Properties predicted by machine learning for possibly hypothetical materials (not first-principles results)

Calculations on chromium nickel antimonide (CrNi<sub>9</sub>Sb<sub>2</sub>) in P4/mmm with ML-r²SCAN yield a cohesive energy with SOC of 4.19 eV/atom.